Machine-learning estimates, not calculations

{"compound": "tetragonal zirconium dioxide", "space_group": "P4₂/nmc", "system": "diffusion of the C_O-Va_O complex, q=0", "method": "ML-estimated hybrid DFT (HSE06)", "migration barrier [eV]": 1.52}
{"compound": "bixbyite scandia", "space_group": "Ia3̄", "system": "diffusion of the Mo_Sc-Va_Sc complex, q=0", "method": "estimated DFT (r2SCAN)", "migration barrier [eV]": 3.35}
{"compound": "corundum aluminum oxide", "space_group": "R3̄c", "system": "interstitial Ru diffusion, q=+4", "method": "estimated DFT (r2SCAN)", "migration barrier [eV]": 4.63}
{"compound": "monoclinic hafnia", "space_group": "P2₁/c", "system": "diffusion of the S_O-Va_O complex, q=-2", "method": "surrogate hybrid DFT (HSE06)", "migration barrier [eV]": 3.5}